Rough figures, taken from calculations and perturbed at random.

The approximate r2SCAN+rVV10 with HSE06 band edges prediction for the valence band offset E_v(MgAl₂O₄) − E_v(Bi₂Al₄O₉) of MgAl₂O₄(110) on Bi₂Al₄O₉(100) is -1.36 eV.
If approximate PBE0 is used for an aluminum–vacancy defect pair (Al_{Ga}–Va_{Ga}) in InGaZnO₄ (P2/m, an ordered alloy) (remark: Al_Ga–v_Ga can rearrange into a lower defect), the resulting (3-/2-) CTL above the VBM is about 1.67 eV.
Q: What is the approximate r2SCAN E(Si site, 6th atomic layer of Si) − E(main interface site) for an interfacial Tl_Ge or Tl_Si defect in the Ge/Si(111) heterostructure (1.95×10¹⁴ per cm²)? A: 0.34 eV.
Modelling an interfacial Sn_Ge or Sn_Si defect in the Ge/Si(111) heterostructure (1.95×10¹⁴ per cm²) with approximate HSE06, one finds that the E_seg (from bulk Si) is about 0.0 eV.
The approximate r2SCAN+rVV10 with HSE06 band edges functional places the valence band offset E_v(Mg₂Si) − E_v(AlP) for Mg₂Si(111) on AlP(110) at about 1.7 eV.
